Rough figures, taken from calculations and perturbed at random.

Result for the trigonal Te(101̄0)/rhombohedral TlSbTe₂(101̄4) heterointerface, approximate r2SCAN+rVV10 with HSE06 band edges level, conduction band offset ΔEc (positive if lower in TlSbTe₂): 0.06 eV.
Evaluating the conduction band offset ΔEc (positive if lower in CaPdF₆) for the tetragonal SnO₂(101)/rhombohedral CaPdF₆(112̄0) heterointerface with approximate r2SCAN+rVV10 with HSE06 band edges gives 0.80 eV.
Going by approximate r2SCAN+rVV10 with HSE06 band edges, the conduction band offset ΔEc (positive if lower in CaH₂) for I4/mcm TlInTe2(110) on Pnma CaH2(001) should be -1.56 eV.
The approximate r2SCAN+rVV10 with HSE06 band edges value of the conduction band offset ΔEc (positive if lower in SiSe₂) for the cubic CaSe(100)/orthorhombic SiSe₂(010) heterointerface is 1.47 eV.
For F-43m GaN(110) on P41212 TeO2(101), we find the approximate r2SCAN+rVV10 with HSE06 band edges conduction band offset ΔEc (positive if lower in TeO₂) to be -0.23 eV.
According to approximate r2SCAN+rVV10 with HSE06 band edges, the conduction band offset ΔEc (positive if lower in SrSi₆N₈) for the cubic GaN(110)/orthorhombic SrSi₆N₈(110) heterointerface equals -1.60 eV.
[approximate r2SCAN+rVV10 with HSE06 band edges] The conduction band offset ΔEc (positive if lower in CdSe) for the rhombohedral RbHoSe₂(0001)/hexagonal CdSe(101̄0) heterointerface (remark: 4f levels left out) is about 2.89 eV.
In the case of the cubic CaTe(100)/tetragonal SnO₂(100) heterointerface, the conduction band offset ΔEc (positive if lower in SnO₂) from approximate r2SCAN+rVV10 with HSE06 band edges is about 2.65 eV.
Modelling the trigonal Te(101̄0)/hexagonal MoTe₂(0001) heterointerface with approximate r2SCAN+rVV10 with HSE06 band edges, one finds that the conduction band offset ΔEc (positive if lower in MoTe₂) is about -0.1 eV.
At the approximate r2SCAN+rVV10 with HSE06 band edges level, the conduction band offset ΔEc (positive if lower in Ca₃BN₃) for the trigonal AlPO₄(0001)/tetragonal Ca₃BN₃(110) heterointerface is about 1.3 eV.
For the conduction band offset ΔEc (positive if lower in SrTa₂O₆) of Pm-3m TlCl(110) on Pnma SrTa2O6(100), approximate r2SCAN+rVV10 with HSE06 band edges yields -0.9 eV.
Result for the Ruddlesden-Popper Ba₂ZrS₄(110)/cubic La₂Hf₂O₇(110) heterointerface, approximate r2SCAN+rVV10 with HSE06 band edges level, conduction band offset ΔEc (positive if lower in La₂Hf₂O₇): -2.72 eV.
The approximate r2SCAN+rVV10 with HSE06 band edges conduction band offset ΔEc (positive if lower in AgGaTe₂) for the hexagonal NaO(101̄0)/chalcopyrite AgGaTe₂(110) heterointerface is about 1.41 eV.
